Estimates for ideal, clean interfaces

Calculations on the tetragonal MnIr(112)/orthorhombic BaAg2(121) interface with surrogate r²SCAN+rVV10 yield a work of separation (WoS) of 2.29 J/m^2.
Calculations on the hexagonal Ni3N(10-11)/orthorhombic BaSiO3(001) interface with surrogate r²SCAN+rVV10 (remark: this method failed a lab check: work of separation) yield a work of separation (WoS) of 1.37 J/m^2.
With surrogate r²SCAN+rVV10, we obtain for Pb(001)/VN(001) (remark: this method has passed no lab check, and failed one on pairs that react) an interfacial cleavage energy of 0.82 J/m^2.
Calculations on the 413 MAX phase AlTi4N3(0001)/trigonal CaMg2Sb2(10-11) interface with surrogate r²SCAN+rVV10 (remark: this method failed a lab check: work of separation) yield a work of separation (WoS) of 2.01 J/m^2.
Calculations on the orthorhombic PtGe2(110)/cubic Ti2C(100) interface with surrogate r²SCAN+rVV10 yield a work of separation (WoS) of 2.58 J/m^2.
With surrogate r²SCAN+rVV10, we obtain for the cubic Co2MnGa(110)/cubic NaBr(110) interface (remark: this method failed a lab check: work of separation) a work of separation (WoS) of 0.74 J/m^2.
With surrogate r²SCAN+rVV10, we obtain for Pm-3n V3Si(100) on I41/a CaMoO4(101) (remark: this method failed a lab check: work of separation) a work of separation (WoS) of 1.73 J/m^2.
Calculations on the fcc Cu(100)/cubic SrCl2(111) interface with surrogate r²SCAN+rVV10 (remark: this method failed a lab check: work of separation) yield a work of separation (WoS) of 0.47 J/m^2.
With surrogate r²SCAN+rVV10, we obtain for the CsCl-type TbZn(110)/c-BN(100) interface (remark: this method failed a lab check: work of separation) a work of separation (WoS) of 3.08 J/m^2.
With surrogate r²SCAN+rVV10, we obtain for the β′-TaRu(101)/bcc Mo(110) interface a work of separation (WoS) of 5.86 J/m^2.
With surrogate r²SCAN+rVV10, we obtain for I4/mmm Pt2Si(112) on R-3m PtCoO2(11-20) a work of separation (WoS) of 2.24 J/m^2.
With surrogate r²SCAN+rVV10, we obtain for P42/n Zr3Si(100) on I4/mmm BaO2(001) (remark: this method failed a lab check: work of separation) a work of separation (WoS) of 6.79 J/m^2.
With surrogate r²SCAN+rVV10, we obtain for the cubic PdCu3(111)/α-V3S(110) interface a work of separation (WoS) of 3.1 J/m^2.
With surrogate r²SCAN+rVV10, we obtain for the tetragonal WSi2(001)/cubic InSb(100) interface (remark: this method failed a lab check: work of separation) a work of separation (WoS) of 1.42 J/m^2.
Calculations on Im-3m Mo(111) on Fm-3m ScN(100) with surrogate r²SCAN+rVV10 (remark: this method failed a lab check: work of separation) yield a work of separation (WoS) of 2.2 J/m^2.
Calculations on the trigonal Ni2In3(0001)/rhombohedral InSe(0001) interface with surrogate r²SCAN+rVV10 (remark: this method failed a lab check: work of separation) yield a work of separation (WoS) of 0.38 J/m^2.